{"formula": "Rb2Ba6In5AuO", "sg": "I4/mcm", "case": "(411) facet", "xc": "ML-r2SCAN+rVV10", "specific surface energy [J/m²]": 0.50}
{"formula": "a-Si–Zr–O–N (22 at.% Si, 16 at.% Zr, 34.1 at.% O and 27.9 at.% N)", "xc": "ML-DFT-r2SCAN", "remark": "a learned potential made the glass", "static relative permittivity": 13.8}
{"formula": "P3H8AuN4F8", "sg": "R3m", "xc": "ML-DFT-HSE06", "predicted E_g [eV]": 5.11}
{"formula": "a-NbBP (atomic ratio Nb:B:P = 7:26:67)", "xc": "ML-DFT-r2SCAN", "remark": "a learned potential made the glass", "material density [g/cm3]": 3.88}
{"formula": "Na3Ag3W2O6F6", "sg": "R-3", "case": "niobium substituting for tungsten", "xc": "ML-DFT-HSE06", "remark": "further charges may be stable", "(0/-1) acceptor level above the valence band [eV]": 0.90}
{"formula": "SrYAgF6", "sg": "P-31c", "xc": "ML-DFT-r2SCAN", "static relative permittivity": 7.3}
{"formula": "TlAs4O6Br", "sg": "P6/mmm", "xc": "ML-DFT-r2SCAN", "static relative permittivity": 15.5}
{"formula": "In0.625Ga0.375As/Al0.25Ga0.75Sb on InP(001)", "xc": "ML-HSE06 with spin–orbit coupling", "remark": "this method failed a lab check", "conduction band discontinuity ΔE_c (positive if higher in Al0.25Ga0.75Sb) [eV]": 0.98}
{"formula": "RuAl(110) in contact with LiNbO3(11−20)", "xc": "ML-r2SCAN+rVV10 with HSE06 band edges", "n-type Schottky barrier height [eV]": 1.06}
{"formula": "TlCuNpS3", "sg": "Cmcm", "case": "(110) facet, from the bulk band edges", "xc": "ML-DFT-HSE06", "VBM depth below vacuum [eV]": 5.44}
{"formula": "C20H32O6", "sg": "C2", "xc": "ML-DFT-r2SCAN", "remark": "without LO-TO splitting", "highest optical phonon frequency at Γ [cm-1]": 3149}
{"formula": "interface between amorphous In0.7Hf0.3O1.65 and InP", "xc": "ML-r2SCAN with hybrid band edges", "remark": "a learned potential made the glass; this method failed a lab check", "conduction band discontinuity ΔE_c (positive if higher in In0.7Hf0.3O1.65) [eV]": 0.13}
{"formula": "Pb6GeO8", "sg": "F-43m", "case": "(110) facet", "xc": "ML-r2SCAN+D4", "VBM depth below vacuum [eV]": 5.05}
{"formula": "MgSiSeO5", "sg": "C2/c", "case": "(001) facet", "xc": "ML-DFT-r2SCAN", "VBM depth below vacuum [eV]": 6.68}
{"formula": "Rh5AuIn4", "sg": "P4/mmm", "xc": "ML-DFT-r2SCAN", "heat of formation [eV atom⁻¹]": -0.40}
{"formula": "ZnPt3O6", "sg": "Cmmm", "case": "at 300 K", "xc": "ML-DFT-r2SCAN", "lattice thermal conductivity κ_l in the absence of isotopic disorder [W/mK]": 22.6}
{"formula": "Rh(001) on Ru-ended RuSi(111) (caesium chloride structure)", "xc": "ML-r2SCAN+rVV10", "remark": "this method failed a lab check", "interfacial cleavage energy [J/m²]": 4.62}
{"formula": "Nb6CrPt", "sg": "P4/mmm", "xc": "ML-DFT-r2SCAN", "heat of formation [eV atom⁻¹]": -0.13}
{"formula": "Ba3SrCu8B4Se4N12", "sg": "P1", "xc": "ML-DFT-r2SCAN", "static relative permittivity": 12.3}
{"formula": "Rh2GaTe", "sg": "P21/m", "xc": "ML-DFT-r2SCAN", "heat of formation [eV atom⁻¹]": -0.50}
{"formula": "Gd4Si3O12", "sg": "I-43d", "case": "neutral vacant gadolinium site, Gd-rich", "xc": "ML-DFT-r2SCAN", "formation energy E_f [eV]": 14.77}
{"formula": "Mg2Al2Se5 (2L)", "xc": "ML-r2SCAN+rVV10", "remark": "this method failed a lab check", "reversible work of separation per unit interface area [J/m²]": 0.239}
{"formula": "Be2Ge2AsP3", "sg": "C2", "case": "O on P's site", "xc": "ML-r2SCAN with HSE06 band edges", "remark": "further charges may be stable", "(+1/0) donor level above the valence band [eV]": 0.30}
{"formula": "TlLaW2O8", "sg": "C2/m", "xc": "ML-DFT-r2SCAN", "optical dielectric constant": 4.35}